{"formula": "Na4BaCa3F12", "sg": "Im-3", "xc": "ML-HSE06", "predicted energy gap [eV]": 8.8}
{"formula": "AgMg3S4", "sg": "Pm-3m", "xc": "ML-HSE06", "predicted energy gap [eV]": 0.0}
{"formula": "KGaSnAs2Te", "sg": "Cc", "xc": "ML-HSE06", "predicted energy gap [eV]": 1.1}
{"formula": "Cu6SnTaTe7I", "sg": "Cm", "xc": "ML-HSE06", "predicted energy gap [eV]": 0.9}